A machine-learned model estimated all of the following values to approximate the stated functional; they are not calculations or measurements. Some random noise has been added.

Applied to Mn on a host lattice site as a nearest neighbour of Y occupying one Si site in Si (Fd-3m), surrogate HSE06 gives the neutral-pair binding energy as 2.2 eV.
Next is one Pt atom in an interstitial position as a nearest neighbour of substitutional Fe on the Ge site in germanium, where surrogate HSE06 puts the neutral-pair binding energy at about 1.5 eV.
Surrogate HSE06 | the Na_Ge substitutional defect and a single Ta interstitial side by side in SiGe, ordered as zinc blende (the real alloy is random) | pair dissociation energy (energy needed to split the neutral pair into isolated neutral defects) | 2.42 eV
When the nearest-neighbour pair of Ta at a site normally held by Ge and interstitial C in SiGe is treated with surrogate HSE06, the binding energy (drop in energy from two distant neutral defects to one neutral pair) is about 2.5 eV.
